Ba2Ag2NP [P-6m2] was studied in ML-r²SCAN, where its minimum lattice thermal conductivity equals 0.603 W/(m K).

Within ML-r2SCAN+rVV10, monoclinic Y6PTe3N2 [C2/m, monoclinic] is found to have a reflectance (633 nm) of 29.6 %.